These calculated values have been blurred a little, so none is exact

Task: estimate the approximate HSE result for a Fe-for-Al substitution in α-Al2O3.
Answer: trap depth E_c − E_t (+1/0) 7.35 eV

Q: What does approximate HSE give for a defect pair of a N-for-O substitution and a Ta-for-Hf substitution in HfO2 [Pca21, orthorhombic]?
A: The association energy for N_O⁺¹ + Ta_Hf⁺¹ ⇌ (N_O–Ta_Hf)⁺² (positive = bound) is 0.37 eV.

Q: What does approximate HSE give for a defect pair of substitutional Zn and a single vacancy in Si?
A: The association energy for Zn_Si⁻¹ + V_Si⁰ ⇌ (Zn_Si–V_Si)⁻¹ (positive = bound) is 1.85 eV.

Task: estimate the approximate HSE result for a defect pair of an Al-for-Zr substitution and a Ge-for-Zr substitution in monoclinic ZrO2 [P21/c, monoclinic] (remark: the host may rearrange around Al_Zr–Ge_Zr(+2); the host may rearrange around Al_Zr(+1)).
Answer: association energy for Al_Zr⁺¹ + Ge_Zr⁺¹ ⇌ (Al_Zr–Ge_Zr)⁺² (positive = bound) 0.4 eV

Task: estimate the approximate HSE result for S on N's site next to Ti on Al's site in wurtzite AlN [P63mc].
Answer: association energy for S_N⁺¹ + Ti_Al⁺¹ ⇌ (S_N–Ti_Al)⁺² (positive = bound) -0.45 eV

Task: estimate the approximate HSE result for a defect pair of a Sc-for-Si substitution and an O interstitial defect in 4H-SiC.
Answer: association energy for E_F at midgap (positive = bound) 1 eV

Task: estimate the approximate HSE result for Al on Zr's site next to Ga on Hf's site in HfZrO4 [Pc] (an ordered alloy) (remark: some electrons of Al_Zr–Ga_Hf(-4) may be the host's own; the host may rearrange around Al_Zr–Ga_Hf(-4); some electrons of Ga_Hf(-3) may be the host's own; the host may rearrange around Ga_Hf(-3)).
Answer: association energy for Al_Zr⁻¹ + Ga_Hf⁻³ ⇌ (Al_Zr–Ga_Hf)⁻⁴ (positive = bound) -0.29 eV

Q: What does approximate HSE give for a defect pair of a Sn-for-Ga substitution and the Zn vacancy in InGaZnO4 [P2/m, monoclinic] (chemically ordered alloy)?
A: The association energy for Sn_Ga⁺¹ + V_Zn⁻² ⇌ (Sn_Ga–V_Zn)⁻¹ (positive = bound) is 0.91 eV.